1. Sc6 Y2 Zr1 (P6/mmm, No. 191): ML-r2SCAN CIELAB lightness L* 78.4
2. V2MnCo3Zr2 (Pn-3m): ML-r2SCAN CIELAB lightness L* 78.6
3. Au1 Ga4 La2 V3 (P4̄m2, No. 115): ML-r2SCAN CIELAB lightness L* 78.2
4. Ag8 Au1 Pt1 Sc1 Zn7 (P2₁/m, No. 11): ML-r2SCAN CIELAB lightness L* 86.5
5. Au3 Rh8 Y1 Zn4 (Cmmm, No. 65): ML-r2SCAN CIELAB lightness L* 80.4
6. ScPtAuIn (F-43m): ML-r2SCAN CIELAB lightness L* 76.4
7. Ir1 Te6 W3 (P6₃22, No. 182): ML-r2SCAN CIELAB lightness L* 70.5
8. Ce1 Ge1 Ru1 (Pnma, No. 62): ML-r2SCAN CIELAB lightness L* 76.1
9. ScMnB3 (P21/m): ML-r2SCAN CIELAB lightness L* 75.6
10. As2 Eu2 Si1 Ta2 (F4̄3m, No. 216): ML-r2SCAN CIELAB lightness L* 69.6
11. Ca9Ti6Ag2Au (P-4m2): ML-r2SCAN CIELAB lightness L* 80.2
12. Nb1 Pd1 V1 (P1̄, No. 2): ML-r2SCAN CIELAB lightness L* 82.3